According to ML-PBEsol, Mn2GeC (10-11) in #194 has a γ_surf of 1.81 J m⁻².
At the ML-r²SCAN+U level, Fr2CsSrMn4F13 in #139 shows an electron effective mass m* of 0.46 mₑ.
According to ML-r2SCAN, Lu3Fe/hafnium silicate (remark: a learned potential made the glass; this method failed a lab check) has an effective work function (EWF) of 3.71 eV.
At the ML-r2SCAN level, the lead lutetium aluminum oxide Pb2LuAl3O8 in #224 shows a bulk modulus K of 109 GPa.
According to ML-HSE06, MgSe16O32 in #162 has a predicted electronic band gap of 3.91 eV.
According to ML-r²SCAN+rVV10, glassy Si0.53Al0.47O1.054N0.474 (remark: a learned potential made the glass) has a mass density of 2.87 g/cm3.
At the ML-r2SCAN level, the (150) surface of Zr2CuSi4 in Cmcm shows a γ_surf of 1.81 J m⁻².
According to ML-r²SCAN+rVV10, glassy 80.7SiO2-13.6La2O3-5.7ZnO (mol%) (remark: a learned potential made the glass) has a formation energy of -3.14 eV/atom.
According to ML-r2SCAN, intermetallic LaRuPtAl in #160 has a shear modulus G of 38.5 GPa.
According to ML-r²SCAN+rVV10 with HSE06 band edges, HfPdSn (100) deposited on indium arsenide (100) has a valence band discontinuity ΔEv (positive if higher in HfPdSn) of 0.31 eV.
According to ML-r²SCAN on a learned potential's paths, C hopping between interstitial positions in Hf3C2O in #12 (path: the easiest) has an activation barrier for hopping of 1.43 eV.
According to ML-r2SCAN, intermetallic YPt2Ga in #62 has a shear modulus G of 40.3 GPa.
At the ML-r2SCAN level, a pair of Gd_Y and Y_Gd antisite defects in gadolinium yttrium oxide Gd7YO12 in #24 (charge: 0) shows a formation energy of a close antisite pair of -0.03 eV.
At the ML-HSE06 level, K2Si7As6 in #12 shows a predicted electronic band gap of 1.54 eV.
At the ML-DD-RSH-CAM level, Li on Sr's site in Sr3Ga2O6 in I4/mmm (remark: further charges may be stable) shows a charge-state transition level (0/−1) referenced to the VBM of 1.47 eV.
According to ML-r2SCAN, dilute-limit Al incorporation in Pt in #213 has a heat of solution ΔH_sol from the pure element of -2.95 eV.
At the ML-r²SCAN+rVV10 level, the strontium calcium oxide SrCa2O3 in #164 (absolute temperature 300 K) shows a phonon thermal conductivity of the isotopically pure crystal of 10.4 W/(m·K).
At the ML-r²SCAN+U on a learned potential's paths level, O diffusion via vacancies in Sr5O4Te in #82 (ion charge: -2, path: the easiest) shows an activation barrier for hopping of 1.14 eV.
At the ML-r2SCAN level, the calcium beryllium oxide Ca2BeO3 in #63 shows a ΔHf of -3.04 eV/atom.
At the ML-HSE06 level, Ba replacing Cs in cesium silver oxide CsAgO in #139 (remark: further charges may be stable) shows a charge-state transition level (+1/0) referenced to the VBM of 2.65 eV.
According to ML-r2SCAN, Hf4PtIr in I422 has a predicted electronic band gap of 0.00 eV.
According to ML-r2SCAN, amorphous La51Hf27Al22 oxide (remark: a learned potential made the glass) has a static relative permittivity εr of 20.4.
At the ML-r²SCAN+U and HSE06 level, NaBiFeNbO6 in R3 shows an εs of 38.4.
At the ML-r²SCAN+rVV10 level, glassy 47.2TiO2-20.5Al2O3-28.6HfO2-3.7Nb2O5 (mol%) (remark: a learned potential made the glass) shows a formation energy of -3.36 eV/atom.
At the ML-r²SCAN+rVV10 level, K2Zn3Si2S8 in C2 shows a mh of 1.55 mₑ.
At the ML-r2SCAN level, Cu3Au-type VPt3 (100) shows a γ_surf of 2.27 J m⁻².
According to ML-r2SCAN, Ra2TiSiO6 in P63mc has a ΔHf of -3.17 eV/atom.
According to ML-r2SCAN, the scandium tungsten nitride ScWN in #216 has a predicted electronic band gap of 0.00 eV.
At the ML-r2SCAN level, largely disordered IrPb on amorphous HfO2 (remark: a learned potential made the glass) shows an unrelaxed W_sep of 0.55 J m⁻².
At the ML-r²SCAN+rVV10 level, a film of argon (111) on platinum disulfide (0001) (remark: this method failed a lab check) shows an interfacial work of separation of 0.17 J m⁻².
According to ML-r2SCAN, a (100)-oriented surface of strontium hafnium nitride SrHf4N6 in #12 has a VBM depth below vacuum of 1.65 eV.
According to ML-r²SCAN with HSE06's shift, glassy 37CaO-34ZnO-29SiO2 (mol%) (remark: a learned potential made the glass; this method failed a lab check) has a predicted Eg (Tauc) of 4.26 eV.